Approximate values from a learned model for known or invented materials (not simulated directly).

With ML-r2SCAN+rVV10, we obtain for Zr88B12 metallic glass (1.337 g/cm3) (remark: a learned potential made the glass) a per-atom formation energy of 0.05 eV/atom.
Calculations on Sb on Te's site in BeTe in P63mc with an ML model of the study of a defect (r2SCAN+rVV10, against HSE06's band edges, with one trapped carrier's self-interaction removed) (remark: further charges may be stable) yield a ΔEf of the defect at midgap under optimal growth conditions for its formation of 0.11 eV.
With ML-r2SCAN, we obtain for the (101) CuCrHfSe4 surface in Imma a valence band maximum below the vacuum level of 4.77 eV.
Calculations on K2HfI4Cl2 in I4/mmm with ML-HSE06 yield an estimated bandgap energy of 3.05 eV.
Calculations on the (100) surface of Au4O5 in I41/amd with ML-r2SCAN yield an E_surf of 0.46 J m-2.
With ML-HSE06 + SOC, we obtain for In0.625Al0.125Ga0.25As/GaSb on In0.625Al0.375As(001) (remark: this method failed a lab check) a conduction-band edge of GaSb above that of In0.625Al0.125Ga0.25As of 0.83 eV.
Calculations on the hafnium–zirconium anti-site defect pair in ScHfZr2P4 in P2/m (charge: 0) with ML-r2SCAN yield an antisite pair formation energy (nearby sites) of -0.04 eV.
Calculations on Y2ZnIrO6 in R3 with ML-HSE06 yield an estimated bandgap energy of 1.48 eV.
Calculations on Ge4Cu2O in Fd-3m with ML-r2SCAN yield an orientation-averaged linear expansion coefficient α(300 K) of 11.1 ×10⁻⁶ K⁻¹.
Calculations on LuPaAsAuC4 in Pmmm with ML-r2SCAN yield a bulk modulus K of 150 GPa.
Calculations on the β-Al0.5In0.25Ga1.25O3–β-(Al0.75In0.25)2O3 heterointerface, strained to β-Al0.25Ga1.75O3 (010) with an ML model of a dielectric-dependent hybrid + SOC (remark: this method failed a lab check) yield a conduction-band edge of β-Al1.5In0.5O3 above that of β-Al0.5In0.25Ga1.25O3 of 0.57 eV.
With ML-r2SCAN+rVV10 with HSE06 band edges, we obtain for MgGeP2(001) on a Ba2ZnAs2(110) substrate a valence-band edge of MgGeP2 above that of Ba2ZnAs2 of -0.67 eV.
With ML-r2SCAN, we obtain for a neutral vacant oxygen site (Va_O) in Mg3O2 in P3m1 (O-rich) a defect formation energy of 6.18 eV.
With ML-r2SCAN, we obtain for the (001) surface of Pb4Sn2CrSbO13 in P21 a valence band maximum below the vacuum level of 5.23 eV.
With ML-r2SCAN with HSE06 band edges, we obtain for the NbCr2–Si(111) interface, with segregated Ir (remark: this method failed a lab check) a φBn of 0.52 eV.
Calculations on CuAu3(111) on a Bi2Te2Se(0001) substrate with ML-r2SCAN+rVV10 (remark: this method failed a lab check) yield a work of separation of 0.69 J m-2.